# Approximate values from a learned model for possibly hypothetical materials (not first-principles results)

We ran an ML model of the study of adsorption in HSE06+D4 (starting from r2SCAN's structures) on the (010) monoclinic Li₂CdGeSeS₃ surface (Cm) and found that its adsorption energy E_ads of CO calculated using HSE06 with the D4 dispersion correction is -0.54 eV. We ran ML-r2SCAN+U and HSE06 on orthorhombic Na₂Rb₃FeO₄ (Pnnm) and found that its high-frequency dielectric constant is 2.96. We ran an ML model of the study of adsorption in HSE06 (starting from r2SCAN's structures) on the (010) orthorhombic Gd₃Ni₂Ga₉ surface (Immm) and found that its HSE06 adsorption energy of CH₃ is 0.52 eV. We ran ML-r2SCAN on the (111) rock-salt zirconium monoarsenide surface and found that its r²SCAN adsorption energy of H is -1.05 eV.